Estimates from a network trained on simulations for known or invented materials.

Calculations on amorphous Si12S72Te16 with ML-r2SCAN (remark: a learned potential made the glass) yield a static k value of 8.3.
With ML-r2SCAN, we obtain for amorphous silicon zirconium boron oxynitride (Zr/(Si+Zr+B) = 0.06, B/(Si+Zr+B) = 0.04, N/(N+O) = 0.21) (remark: a learned potential made the glass) a static k value of 5.14.
With ML-r2SCAN, we obtain for a-Al0.89Te0.11O1.55 (remark: a learned potential made the glass) a static k value of 9.5.
Calculations on a-Ta0.19As0.53Se0.28 with ML-r2SCAN (remark: a learned potential made the glass) yield a static k value of 16.5.
Calculations on a-Hf0.48Mg0.28K0.13B0.11O1.47 with ML-r2SCAN (remark: a learned potential made the glass) yield a static k value of 13.4.
With ML-r2SCAN, we obtain for a-Ge0.5As0.15Te0.35 (remark: a learned potential made the glass) a static k value of 27.6.
Calculations on a-Ge0.17Te0.41S0.42 with ML-r2SCAN (remark: a learned potential made the glass) yield a static k value of 14.5.
Calculations on a-Hf0.64Zr0.24Si0.12O2 with ML-r2SCAN (remark: a learned potential made the glass) yield a static k value of 17.9.
Calculations on amorphous Sn42Ga39S13Te6 with ML-r2SCAN (remark: a learned potential made the glass) yield a static k value of 25.7.
Calculations on a-Ge0.15Se0.52S0.33 with ML-r2SCAN (remark: a learned potential made the glass) yield a static k value of 6.50.
With ML-r2SCAN, we obtain for a-Zr0.74Ta0.21Hf0.05O2.1 (remark: a learned potential made the glass) a static k value of 23.0.
With ML-r2SCAN, we obtain for a-Mg0.44Ti0.42Hf0.14O1.56 (remark: a learned potential made the glass) a static k value of 19.4.